Estimates for ideal, clean interfaces

formula & functional & remark & result \\
\hline
cadmium(0001) deposited on arsenic(0001) & ML-r2SCAN+rVV10 & - & separation work 0.56 J/m² \\
gallium arsenide (110) deposited on zinc fluoride (110) & ML-r2SCAN+rVV10 & - & separation work 0.4 J/m² \\
zinc germanium arsenide (100) deposited on cesium lead chloride (100) & ML-r2SCAN+rVV10 & - & separation work 0.44 J/m² \\
niobium arsenide (101) deposited on tungsten mononitride (101̄0) & ML-r2SCAN+rVV10 & - & separation work 1.78 J/m² \\
ruthenium(101̄1) deposited on FeCo(110) & ML-r2SCAN+rVV10 & - & separation work 5 J/m² \\
Pm-3m BaMoO3(100) on C2/m Pt3Si(110) & ML-r2SCAN+rVV10 & - & separation work 1.91 J/m² \\
hexagonal cobalt(0001) deposited on AlB2-type yttrium disilicide (101̄0) & ML-r2SCAN+rVV10 & - & separation work 3.22 J/m² \\
platinum(001) on a Ta-terminated tungsten carbide-type tantalum nitride (0001) substrate & ML-r2SCAN+rVV10 & this method has passed no lab check, and failed one on pairs that react & ideal work of separation (W_sep) 6.88 J/m² \\
Sc(0001) on WB(112) (α-MoB structure) & ML-r2SCAN+rVV10 & this method has passed no lab check, and failed one on pairs that react & ideal work of separation (W_sep) 4.08 J/m² \\
Fddd TiSi2(010) on P42/mnm MnF2(100) & ML-r2SCAN+rVV10 & this method failed a lab check: work of separation & separation work 0.88 J/m² \\
tin(100) on a magnesium silicon nitride (100) substrate & ML-r2SCAN+rVV10 & this method failed its lab check & ideal work of separation (W_sep) 1.23 J/m² \\
rhodium(110) deposited on TmIn₃(110) & ML-r2SCAN+rVV10 & - & separation work 3.8 J/m² \\
lanthanum(111) on a Ca-terminated calcium stannate (010) substrate & ML-r2SCAN+rVV10 & this method failed a lab check: a work of adhesion's change between two substrates & ideal work of separation (W_sep) 1.46 J/m² \\
titanium disilicide (111) [Fddd] deposited on tin(110) & ML-r2SCAN+rVV10 & - & separation work 1.41 J/m² \\
CaAg(001) deposited on NbBO₄(100) & ML-r2SCAN+rVV10 & this method failed a lab check: work of separation & separation work 1.82 J/m² \\
cobalt monosilicide (110) deposited on zirconium diboride (101̄1) & ML-r2SCAN+rVV10 & - & separation work 3.13 J/m² \\